SnCr2O8 (space group Pmn21); ML-DFT-r2SCAN (remark: without LO-TO splitting); highest zone-center phonon frequency: 1070 cm⁻¹
MnZnTiO₄ (space group P2₁, no. 4); ML-r2SCAN+U (remark: without LO-TO splitting); highest zone-center phonon frequency: 731 cm⁻¹
CaAg2SnSe2S2 (space group C2); ML-r2SCAN+rVV10 (remark: without LO-TO splitting); highest zone-center phonon frequency: 341 cm⁻¹
CaLiPO₄ (space group P4̄2₁m, no. 113); ML-DFT-r2SCAN (remark: without LO-TO splitting); highest zone-center phonon frequency: 1092 cm⁻¹
CuNd₈Li₃Rb₄S₁₆ (space group P2/c, no. 13); ML-r2SCAN+rVV10 (remark: without LO-TO splitting); highest zone-center phonon frequency: 378 cm⁻¹
SrMnO2 (space group R-3m); ML-r2SCAN+U (remark: without LO-TO splitting); highest zone-center phonon frequency: 471 cm⁻¹
FeBiF₆ (space group R3̄, no. 148); ML-r2SCAN+U (remark: without LO-TO splitting); highest zone-center phonon frequency: 559 cm⁻¹
ZnPdPt2O6 (space group Cmmm); ML-DFT-r2SCAN (remark: without LO-TO splitting); highest zone-center phonon frequency: 739 cm⁻¹
TlMn₃LiNaF₁₀ (space group P1̄, no. 2); ML-r2SCAN+U (remark: without LO-TO splitting); highest zone-center phonon frequency: 498 cm⁻¹
Rh₄Bi₃Cr₃Mg₂O₁₈ (space group I4̄2m, no. 121); ML-r2SCAN+U (remark: without LO-TO splitting); highest zone-center phonon frequency: 693 cm⁻¹
Rb2MgBeRh2Se6 (space group Cmcm); ML-DFT-r2SCAN (remark: without LO-TO splitting); highest zone-center phonon frequency: 517 cm⁻¹
Y₃As₂S (space group C2/c, no. 15); ML-r2SCAN+rVV10 (remark: without LO-TO splitting); highest zone-center phonon frequency: 257 cm⁻¹
La2PdZrS5 (space group Cmc21); ML-DFT-r2SCAN (remark: without LO-TO splitting); highest zone-center phonon frequency: 348 cm⁻¹
orthorhombic Nd₂S₃; ML-DFT-r2SCAN (remark: without LO-TO splitting); highest zone-center phonon frequency: 324 cm⁻¹
PuCrIn₂O₈ (space group Cmmm, no. 65); ML-DFT-r2SCAN (remark: without LO-TO splitting); highest zone-center phonon frequency: 729 cm⁻¹
Ta₂PdH₁₂ (space group P1̄, no. 2); ML-r2SCAN+U+rVV10 (remark: without LO-TO splitting); highest zone-center phonon frequency: 2394 cm⁻¹